Machine-learning estimates, not calculations

When tetragonal AgYTe2(001) covered by orthorhombic Rb2PtS2(001) is calculated with ML-predicted r2SCAN+rVV10, the work of separation is 0.38 J/m². When cubic PbTe(111) covered by TiSi2-type RuAl2(001) is calculated with ML-predicted r2SCAN+rVV10, the work of separation is 1 J/m².